These calculated values have been blurred a little, so none is exact.

Method: approximate HSE06; property: (2−/3−) thermodynamic transition level below the conduction band edge; structure: Mg on Si's site next to Mg on Si's site in 4H-SiC (P63mc) (remark: Mg_Si–Mg_Si can rearrange into a lower defect); value: 1.96 eV.
Result for the Si-doped Ir Σ9(221) grain boundary (interstitial site 1), approximate LDA (VASP, on a learned potential's structure, mesh ang: 32) level, segregation energy per point defect: about -1.45 eV.
What does approximate r2SCAN+rVV10 with HSE06 band edges give for the valence band offset of Sb₂Te₃ with respect to MgAl₂S₄ of MgAl₂S₄/Sb₂Te₃ bilayer (remark: this method failed a lab check: barrier for holes)? about 0.73 eV.
The approximate r²SCAN number for the unrelaxed work of separation of Ti3Mg on amorphous ZrO2 (remark: a learned potential made the glass) is 3.59 J/m^2.
Q: What is the approximate r²SCAN unrelaxed work of separation for a-ZrO₂ with a crystalline AuNb metal gate (remark: a learned potential made the glass)? A: about 2.57 J/m^2.
